Machine-learning estimates, not calculations

- 4H-CSi [#186], Sc<sub>Si</sub>–Se<sub>C</sub> pair: estimated HSE06 (remark: shallow levels aren't counted) transition level ε(0/-) measured from the VBM 3.09 eV
- monoclinic HfO2 [P21/c], Re on Hf's site next to interstitial Ni: ML-HSE06 (remark: shallow levels aren't counted) transition level ε(+/0) measured from the VBM 3.63 eV
- beta-Ga<sub>2</sub>O<sub>3</sub> [#12], Ca<sub>Ga</sub>–Si<sub>Ga</sub> pair: estimated HSE06 (remark: shallow levels aren't counted) transition level ε(+/0) measured from the VBM 0.53 eV
- AlN, C<sub>N</sub>–Zn<sub>Al</sub> pair: ML-estimated HSE06 (remark: shallow levels aren't counted) transition level ε(2+/0) measured from the VBM 1.11 eV
- baddeleyite (O<sub>2</sub>Zr), V<sub>O</sub>–Ni<sub>i</sub> pair: surrogate HSE06 (remark: shallow levels aren't counted) transition level ε(3+/2+) measured from the VBM 2.33 eV
- GaInO<sub>4</sub>Zn [#10], Mg<sub>Ga</sub>–Na<sub>i</sub> pair, an ordered alloy: surrogate HSE06 (remark: shallow levels aren't counted) transition level ε(+/0) measured from the VBM 0.05 eV
- Si, V<sub>Si</sub>–Cr<sub>i</sub> pair: ML-estimated HSE06 (remark: shallow levels aren't counted) transition level ε(0/-) measured from the VBM 0.75 eV
- low quartz (O<sub>2</sub>Si), Na<sub>Si</sub>–S<sub>O</sub> pair: ML-predicted HSE06 (remark: shallow levels aren't counted) transition level ε(2+/+) measured from the VBM 2.11 eV
- theta-Al2O3 [C2/m], As on O's site next to Hf on Al's site: estimated HSE06 (remark: shallow levels aren't counted) transition level ε(4+/3+) measured from the VBM 0.52 eV